Q: What does ML-r2SCAN meta-GGA give for Li₃Al₂ (space group No. 166)?
A: The minimum principal-axis bare plasma energy ħω_p,min is 5.01 eV.

Q: What does ML-r2SCAN meta-GGA give for Ti₂PdN (space group No. 2)?
A: The minimum principal-axis bare plasma energy ħω_p,min is 2.38 eV.